Learned estimates of DFT results for possibly hypothetical materials:

With ML-r2SCAN, we obtain for BaTi(AsO4)2 in C2/m a hole mass of 3.16 m_e. Calculations on Ca5Y3Pd3Ti5O24 in P1 with ML-r²SCAN+U yield a hole mass of 8.1 m_e. With ML-r²SCAN+U, we obtain for FeSeF7 in P-3m1 a hole mass of 2.49 m_e. Calculations on K2Ti2Ba2O7 in P-3m1 with ML-r2SCAN yield a hole mass of 3.6 m_e. Calculations on Li6SrPb2O6 in R-3 with ML-r2SCAN yield a hole mass of 2.31 m_e. Calculations on Nd3AuO6 in P2/m with ML-r2SCAN yield a hole mass of 2.01 m_e. With ML-r2SCAN, we obtain for Sr3NpAs4 in Fmm2 a hole mass of 1.41 m_e. Calculations on Ca5Si2As6 in Pbam with ML-r2SCAN yield a hole mass of 0.48 m_e. Calculations on CsTiMnBr6 in C2 with ML-r²SCAN+U+rVV10 yield a hole mass of 10.4 m_e. Calculations on SrZr2N2S2 in Amm2 with ML-r2SCAN yield a hole mass of 0.76 m_e. Calculations on Sr3TeO6 in C2/c with ML-r2SCAN yield a hole mass of 4.9 m_e. Calculations on FrRb4I5 in R-3m with ML-r²SCAN+rVV10 yield a hole mass of 3.08 m_e. With ML-r2SCAN, we obtain for Bi10As14O35 in P1 a hole mass of 6.3 m_e. With ML-r2SCAN, we obtain for Ba4Cd2TeWO12 in Fm-3m a hole mass of 1.58 m_e. Calculations on As2Te2S in P21/c with ML-r2SCAN yield a hole mass of 0.77 m_e. With ML-r²SCAN+U, we obtain for CuNiS2O8 in C2/m a hole mass of 4.0 m_e.